Surrogate-model predictions

* wurtzite GaN, B_Ga-Cl_i pair: ML-predicted HSE06 charge-neutral pair binding energy 1.31 eV
* wurtzite AlN [P63mc], Ga at an Al site beside a Ba_Al substitution: surrogate HSE06 E_B (neutral) 0.11 eV
* zinc-blende GaP [F-43m], nearest-neighbour configuration of In occupying one Ga site and the V_Ga defect: ML-HSE06 binding energy (positive if they attract) (between neutral defects) 0.15 eV
* 4H-SiC, nearest-neighbour pair of one Cl atom in place of a host C atom and a single O atom replacing C: ML-estimated HSE06 (remark: shallow levels aren't counted) (0/-1) level measured from the valence band maximum 2.83 eV
* monoclinic HfO2, N_O-N_i complex: estimated HSE06 binding energy in the neutral charge state 2.47 eV
* alpha-quartz GeO2 [P3121], Sr on the Ge sublattice immediately neighbouring Y substituting for Ge: estimated HSE06 binding energy with the Fermi level at mid-gap 0.74 eV
* rutile SnO2, Fe on Sn moving with a neighbouring V_Sn [0]: estimated r2SCAN energy barrier for diffusion (excluding formation) 3.5 eV
* β-Si3N4, Lu on Si's site next to Si on N's site: estimated HSE06 binding energy for all-neutral constituents 3.59 eV
* InGaZnO4 [P2/m], B at a site normally held by In directly beside an empty Zn lattice site, an ordered alloy: ML-HSE06 (remark: shallow levels aren't counted) +2/+1 level, VBM-referenced 0.3 eV
* SnO [P4/nmm], niobium migration by the interstitial mechanism, tetragonal, charge +3: ML-estimated r2SCAN long-range migration barrier 0.97 eV
* anatase (TiO2), nearest-neighbour pair of one Li atom in an interstitial position and an extra Cl atom between lattice sites: ML-estimated HSE06 binding energy (positive if they attract) (between neutral defects) 0.68 eV
* α-Al2O3, Ba replacing an Al atom next to Fe in place of one Al atom: ML-HSE06 (remark: shallow levels aren't counted) +3/+2 charge-state transition energy above the VBM 0.03 eV
* cubic BN, Ta on B's site next to interstitial H: ML-estimated HSE06 binding energy evaluated at the conduction band's bottom 1.36 eV
* β-Ga2O3, 1NN complex of one Li atom in place of a host Ga atom with one Cl atom in place of a host O atom: ML-estimated HSE06 binding energy, neutral complex from neutral partners 4.23 eV
* TaC [Fm-3m], Fe(C) diffusing via V(C), rock-salt: ML-estimated r2SCAN migration barrier 4.02 eV
* Ge-I, Al on Ge's site next to In on Ge's site: ML-HSE06 binding energy (positive if they attract) (between neutral defects) -0.12 eV